Calculated results with some random noise added

With approximate HSE, we obtain for the lithium-indium pair (LiGa–InGa) in GaN a transition level above valence band (-1/-2) of 1.44 eV.